crystal & symmetry & method & universal elastic anisotropy index \\
\hline
HfNb$_{2}$C$_{2}$ & Immm, No. 71 & ML-r2SCAN meta-GGA & 0.4 \\
MgAu4As5 & C2/m & ML-r2SCAN meta-GGA & 2.6 \\
apatite calcium fluoride phosphate & - & ML-r2SCAN meta-GGA & 0.11 \\
C$_{28}$H$_{22}$Mg$_{3}$O$_{20}$P$_{4}$ & P$\bar{1}$, No. 2 & ML-r2SCAN+rVV10 & 3 \\
C$_{12}$H$_{11}$N$_{3}$O & P2$_{1}$, No. 4 & ML-r2SCAN+rVV10 & 3 \\
CoSe$_{5}$ & P2/m, No. 10 & ML-r2SCAN meta-GGA & 1.6 \\
GdFe$_{3}$H$_{5}$ & P312, No. 149 & ML-r2SCAN meta-GGA & 0.20 \\
Sc$_{2}$TaBe$_{6}$ & P6/mmm, No. 191 & ML-r2SCAN meta-GGA & 0.24 \\